# Estimates from a network trained on simulations for known or invented materials

ML-DD-r2SCANH with spin-orbit coupling run on Al3In4GaSb8 (space group F-43m) finished: minimum direct energy gap less the fundamental gap with the dielectric-dependent hybrid DD-r²SCANH = 0.002 eV